Rough figures, taken from calculations and perturbed at random

{"compound": "θ-Al2O3", "system": "complex of a Ga_Al substitution and a H interstitial", "method": "approximate HSE06", "neutral complex dissociation energy [eV]": -0.13}
{"compound": "GaP", "space_group": "F-43m", "system": "In migration by the interstitial mechanism, zinc-blende, charge +1", "method": "approximate r2SCAN", "rate-limiting migration barrier (in all three dimensions) [eV]": 1.3}
{"compound": "silicon", "system": "one C atom in an interstitial position next to one Bi atom in place of a host Si atom", "method": "approximate HSE06", "remark": "the host may rearrange around Bi_Si–C_i(0)", "transition level for +1/0 relative to the VBM [eV]": 0.39}
{"compound": "tetragonal SrTiO3", "space_group": "I4/mcm", "system": "Nb substituting for Ti and Na occupying one Sr site side by side", "method": "approximate HSE06", "remark": "sensitive to the host's soft mode; the perfect host can distort, which the reference lacks", "binding energy with pair and constituents neutral [eV]": 2.65}
{"compound": "bixbyite In2O3", "space_group": "Ia-3", "system": "nearest-neighbor pair of an indium vacancy and tungsten at an indium site", "method": "approximate HSE06", "binding energy in the neutral charge state [eV]": 5.58}
{"compound": "4H-SiC", "system": "Cl_C-Sc_Si complex", "method": "approximate HSE06", "binding energy for all-neutral constituents [eV]": 3.52}
{"compound": "In0.5Ga0.5As, with In and Ga in alternate (001) planes (the real alloy is mostly random)", "system": "Be on Ga's site next to Te on As's site", "method": "approximate HSE06", "charge-neutral pair binding energy [eV]": 0.4}
{"compound": "anatase TiO2", "system": "complex of niobium at a titanium site and an Y_Ti substitution", "method": "approximate HSE06", "binding energy (positive if they attract) (Nb_Ti(+1) + Y_Ti(-1) → Nb_Ti–Y_Ti(0)) [eV]": -0.01}
{"compound": "monoclinic HfO2", "space_group": "P21/c", "system": "Ba_Hf-F_i complex", "method": "approximate HSE06", "remark": "Ba_Hf–F_i can rearrange into a lower defect", "transition level above valence band (-1/-3) [eV]": 2.64}
{"compound": "diamond-cubic Ge", "space_group": "Fd-3m", "system": "Al substituting for Ge next to one O atom in an interstitial position", "method": "approximate HSE06", "binding energy of the neutral pair [eV]": 0.82}
{"compound": "HfSiO4", "space_group": "I41/amd", "system": "empty O lattice site as a nearest neighbour of a single F atom replacing O", "method": "approximate HSE06", "thermodynamic -2/-3 level above the valence band [eV]": 6.88}
{"compound": "α-SnO", "system": "one F atom in place of a host O atom directly beside the H_i defect", "method": "approximate HSE06", "binding energy with pair and constituents neutral [eV]": 1.13}
{"compound": "La2O3", "space_group": "P-3m1", "system": "B hopping via vacancies, hexagonal, on La's site, paired with a vacancy of La, charge -3", "method": "approximate HSE06", "kinetic barrier to long-range diffusion (within the (0 0 1) plane) [eV]": 1.78}
{"compound": "wurtzite GaN", "system": "Ca on Ga's site next to interstitial F", "method": "approximate HSE06", "remark": "Ca_Ga–F_i(0) can rearrange into a lower defect; Ca_Ga–F_i can rearrange into a lower defect; F_i can rearrange into a lower defect", "binding energy of the neutral pair [eV]": 1.22}
{"compound": "AlAs", "system": "Cl interstitial in charge state +1, zinc-blende", "method": "approximate r2SCAN", "migration enthalpy (in all three dimensions) [eV]": 1.18}
{"compound": "Y3Al5O12", "system": "interstitial Ti atoms in charge state +4, garnet", "method": "approximate r2SCAN", "remark": "In r2SCAN a form with the displaced host atom further from the guest, or the host further rearranged, lies up to 0.2 eV below the lowest compact form", "energy barrier for diffusion (excluding formation) (in all three dimensions) [eV]": 1.86}